Predictions of a model fitted to DFT for materials that may not exist (not calculations)

[ML-r²SCAN with HSE06 band edges] Hf2Ga3 on AlGaSb2(110) (remark: this method failed a lab check): Schottky barrier Φ_n = 0.40 eV
[ML-r²SCAN+rVV10] Y2ZnH4 [P-4m2, tetragonal]: formation enthalpy = -0.63 eV per atom
[an ML model of the study of a defect (r²SCAN, against HSE06's band edges)] YTa3N6 [P21/m, monoclinic], hydrogen at an interstitial site (remark: further charges may be stable): defect formation energy E_f (E_F at midgap, most favorable chemical potentials) = 0.21 eV
[ML-r2SCAN] YAu on top of InGaP2(001): interface energy = -0.73 J/m2
[ML-r²SCAN with HSE06's shift] amorphous As4Te60S36 (remark: a learned potential made the glass; this method failed a lab check): estimated E_g (Tauc) = 0.64 eV
[ML-r2SCAN] crystalline NbW deposited on amorphous Al2O3, with 7 interfacial O atoms per nm² (remark: a learned potential made the glass): W_sep (unrelaxed) = 1.92 J/m2
[ML-r2SCAN] (310) RuIrZnGa surface [F-43m, cubic]: electron work function = 4.59 eV
[ML-r2SCAN] (11-20) ZnBrAsTe surface [R3m, rhombohedral]: DFT-r2SCAN NH3 adsorption energy = -0.97 eV